Machine-learning estimates, not calculations

* ferroelectric orthorhombic hafnia, Mg–Ba defect pair (Mg_Hf–Ba_Hf): surrogate HSE06 pairing energy (Ba_Hf⁰ + Mg_Hf⁰ → (Ba_Hf–Mg_Hf)⁰, > 0 is attractive) 1.9 eV
* monoclinic gallium(III) oxide, Zr–As defect pair (Zr_Ga–As_O): estimated HSE06 pairing energy (As_O⁺³ + Zr_Ga⁺¹ → (As_O–Zr_Ga)⁺⁴, > 0 is attractive) -1.26 eV